## hexagonal CuScO2(11-22)/cubic InP(100)
ML-r²SCAN+rVV10 results
remark: this method failed a lab check
work of separation: 1.49 J/m²